Estimates, from a fitted model

For each compound: ML-estimated band-gap energy [electron volts]; ML-estimated formation enthalpy [eV/at.]
CsMg4P3 2.0 -0.84
Ca4Si0.92Hf0.08N4 2.5 -1.27
CaMgZnAs2 1.5 -0.89
Rb3Al3Cu2S8 2.8 -1.29
Li2Al2SnSe6 2.5 -0.99
MgGeAs2 (magnesium germanium diarsenide) 1.5 -0.34
YPO3 5.7 -3.20
Ge0.969Ga0.026Mo0.0045W0.0005O2 4.7 -1.95
Sc3AsS6 1.8 -1.63
Re3P7 0.61 -0.47
Mo5H12Tb4Br2O15.9S0.1 3.4 -1.92
Mg3Fe2P4O16 2.6 -2.61
Zn6Ru4O5N6 0.9 -0.54
Cd3Bi2Cl8O2 3.5 -1.26
Mg2GaAgSe4 2.4 -0.98
Na2BeGe0.99Si0.01Te4 1.1 -0.57
H3C3I0.95Cl0.05 2.5 0.09
K1.92Rb0.08Zn3Se4 2.9 -1.08
Nb0.04Te0.96S2 1.7 -0.04
rhombohedral Ba2CdB5.7La0.3O12 (No. 148) 4.7 -2.79
K2Dy2GeS6 2.9 -1.70
Li0.05Rb0.95AsSe2 1.7 -0.68
Rb2Nd4BeO8 4.8 -3.21
orthorhombic FeCo0.5Cu1.5O3 (No. 59) 1.3 -1.26
Sr0.85Hg0.15Te 2.2 -1.64
tetragonal CaFeBO4 (No. 139) 2.4 -2.61
hexagonal RuBr2.98Cl0.02 (No. 193) 1.0 -0.48
Zn0.92Cu0.08Te 1.9 -0.55
Ca2TaAlO6 5.0 -3.44
CdGeN2 (cadmium germanium nitride) 2.2 -0.13
Al2P0.94As0.06O7H3 7.4 -2.42
CsZnCl3 6.4 -1.88